Estimates, from a fitted model

# ML-estimated band gap [eV]; ML-estimated melting point [K]; ML-estimated bulk modulus [GPa]
zinc indium chromium selenide (ZnIn₀.₄Cr₁.₆Se₄) 1.2, 1400, 75
Hg₃I₈Rb₂ 2.5, 540, 11.2
As₂CeNa₃ 0.9, 1200, 36.9
B₂BaFe₂O₇ 2.2, 1500, 90
Te2.82P2Se0.18 (space group P21/c) 1.2, 600, 20.7
FeSb6Se4S6 0.8, 820, 31.8
ScAg(PO₃)₂ (space group P2/c) 4.4, 1300, 75
Ba₁.₇₂₄H₂.₄₄₇Cl₀.₉₂Br₀.₀₈ 3.2, 1100, 30.4
SbSCl 2.3, 640, 24.3
gallium copper selenide (Ga₁.₆Cu₀.₄Se₂.₅) 1.8, 1300, 51
rubidium gallium sulfide (RbGaS₃) (space group P2₁/c) 2.8, 870, 20.2
cesium lithium iron chloride (Cs₂LiFeCl₆) 2.4, 760, 20.8
indium copper selenide (In₁.₀₅Cu₀.₃₆Se₂.₆₄) 1.1, 1000, 39.4
hafnium tin sulfide (Hf₀.₉Sn₀.₁S₃) 1.9, 1500, 41.3
LiClO₂F₂ 7.1, 320, 14.8
SiIrSe 1.2, 1700, 164
AuBr₀.₈Cl₀.₂ 2.5, 480, 15.5
ZnAg2GeS4 2.5, 1200, 62
Hf2TiSb4Pt4 0.9, 1600, 131
LuZnO3 3.8, 2000, 163
K₂CdGeS₄ 3.3, 1100, 25.2
Rb₆Si₂S₇ 3.7, 1000, 18.8
SrLaAg₀.₉₄Tl₀.₀₆Te₃ 1.6, 1400, 38.2
Bi₀.₁₉Sb₁.₈₁Se₂.₇₃S₀.₂₇ 1.1, 840, 32.3
As₃.₄Sb₀.₆S₁₀ 2.2, 530, 12.1
lanthanum dysprosium bromide (LaDyBr₆) 4.9, 970, 29.1
aluminum vanadium tungsten oxide (AlVWO₆) (space group P3̄1c) 1.7, 1800, 204
lanthanum copper silver telluride (LaCu₀.₃₈₈Ag₀.₀₁₂Te₂) (space group Pbcm) 0.63, 1600, 54
CsPbBr0.19Cl2.81 2.9, 810, 19.3
rubidium cesium telluride (Rb₁.₆Cs₀.₄Te) 3.1, 990, 12.0
SbTeBr 1.4, 670, 22.9
TiCo₀.₉₅Cr₀.₀₅W₀.₀₂₈O₃ 2.1, 1800, 185